Approximate values from a learned model (not simulated directly).

Rb2Ti(IO3)6 in R-3 by ML-r2SCAN => static dielectric constant 17.2
Au8Ag4Ca15Ba5 in P4/nmm by ML-r2SCAN => bulk modulus 28.7 GPa